compound & symmetry & case & functional & remark & result \\
\hline
BiAu24Al7N32 & P1 & - & ML-DFT (r2SCAN) & - & r2SCAN high-frequency relative permittivity 9.3 \\
F7 K1 Sr3 & Cmcm & - & ML-DFT (r2SCAN) & without LO-TO splitting & highest Γ-point phonon frequency 391 cm⁻¹ \\
interface of AlAs1−xSbx (x = 0.125) with GaAs1−xPx (x = 0.1875) on GaAs(001) & - & - & ML-HSE06+SOC & this method failed a lab check & valence band offset ΔEv (positive if lower in GaAs0.8125P0.1875) -0.23 eV \\
glassy 45.2HfO2·41.8WO3·13Al2O3 & - & - & ML-r²SCAN+rVV10 & a learned potential made the glass & density (d) 6.52 g/cm³ \\
Lu/AlSb(110) contact & - & - & ML-DFT (r2SCAN) & - & γ_int -1.28 J/m2 \\
In0.1875Al0.8125As0.8125Sb0.1875/In0.0625Al0.9375As0.5625Sb0.4375 on GaAs(001) & - & - & ML-HSE06+SOC & this method failed a lab check & conduction band offset ΔEc (positive if lower in In0.1875Al0.8125As0.8125Sb0.1875) -0.06 eV \\
Al1 C1 O1 Y1 (10-10) surface & P63mc & from the bulk band edges & ML-DFT (r2SCAN) & - & IP 3.89 eV \\
B2 Bi2 O7 Sr1 & Cmcm & - & an ML model of an optimally tuned hybrid with spin-orbit coupling & - & predicted bandgap energy 4.08 eV \\
Al3 Be3 Hf1 Sc1 & Pmmm & neutral Al vacancy defect (v_Al), at the Al-rich extreme & ML-DFT (r2SCAN) & - & ΔEf 2.47 eV \\
Lu2 S4 Zn1 & Fd-3m & - & ML-DFT (r2SCAN) & without LO-TO splitting & highest Γ-point phonon frequency 344 cm⁻¹ \\
iridium(III) sulfate (Ir2(SO4)3) & R-3 & - & ML-DFT (r2SCAN) & - & hole mass 9.1 m₀ \\
Au1 Pt1 & R32 & - & ML-DFT (r2SCAN) & without LO-TO splitting & highest Γ-point phonon frequency 172 cm⁻¹ \\
B4 C4 Nb4 Ta3 & C2/m & - & ML-hybrid DFT (HSE06) & - & predicted bandgap energy 0.00 eV \\
melt-quenched amorphous Hf65Fe20B15 & - & - & ML-DFT (r2SCAN) & a learned potential made the glass & formation energy -0.06 eV atom⁻¹ \\
aluminium vanadate (AlVO4) & P-1 & - & ML-DFT (r2SCAN) & - & isotopically pure average lattice thermal conductivity at room temperature (r2SCAN, BTE) 8.0 W/(m K) \\
hexagonal InN(10-10)/trigonal Sm2O2S(01-11) junction & - & - & ML-r²SCAN+rVV10 with HSE06 band edges & 4f levels left out & valence band offset ΔEv (positive if lower in Sm2O2S) 0.57 eV \\
amorphous Si57P25Y18 oxide & - & - & ML-r²SCAN with HSE06's shift & a learned potential made the glass; this method failed a lab check & predicted Tauc-plot optical bandgap 6.94 eV \\
rubidium tetraphenylborate (C24H20BRb) & I-42m & - & ML-r²SCAN+rVV10 & - & hole mass 13.3 m₀ \\
In2 Mn3 Pd4 & C2/c & - & ML-DFT (r2SCAN) & - & E_form -0.46 eV atom⁻¹ \\
Ge1 Ru2 Si1 & Fm-3m & - & ML-DFT (r2SCAN) & - & predicted bandgap energy 0.00 eV \\
Cu3 H2 O10 W2 & P21/c & - & ML-DFT (r2SCAN) & - & E_form -1.52 eV atom⁻¹ \\
glassy 51.3HfO2·15Al2O3·23.8SiO2·10Y2O3 & - & - & ML-DFT (r2SCAN) & a learned potential made the glass & static relative permittivity εr 13.1 \\
As3 F10 O4 Sb3 & P-1 & - & ML-r²SCAN+rVV10 & without LO-TO splitting & highest Γ-point phonon frequency 867 cm⁻¹ \\
Pd3Au2Te & C2/m & - & ML-DFT (r2SCAN) & - & E_form -0.14 eV atom⁻¹ \\
interface of ZnxCd1−xSe (x = 0.25) with GaAs1−xPx (x = 0.625) on Al0.375Ga0.625As(001) & - & - & ML-HSE06+SOC & this method failed a lab check & conduction band offset ΔEc (positive if lower in Zn0.25Cd0.75Se) 0.73 eV \\
Ir1 Sb3 Ti5 & P63/mcm & - & ML-DFT (r2SCAN) & - & plasma energy ħω_p 2.36 eV \\
C18H12CrN3O2 & P-1 & - & ML-r²SCAN+rVV10 & - & incompressibility 13.8 GPa \\
interface between a-Mg0.5Ta0.5O1.5N0.17 and 4H-SiC & - & - & ML-r²SCAN with hybrid band edges & a learned potential made the glass; this method failed a lab check & electron barrier height 0.28 eV \\
Ge23 O48 Si1 & C2 & - & ML-r²SCAN, with HSE06's ε∞ & - & static dielectric constant ε0 5.77 \\
Ag2 Ba2 Hf1 Se5 & C2/m & - & ML-r²SCAN and r²SCAN+rVV10 & - & static dielectric constant ε0 31.5 \\
SrLa2SnO6 & C2 & - & ML-DFT (r2SCAN) & - & high-frequency dielectric constant 3.92 \\
P42/mnm IrO2(100) on F-43m CdSe(110) & - & - & ML-r²SCAN+rVV10 & this method failed a lab check & work of separation 1.20 J/m2 \\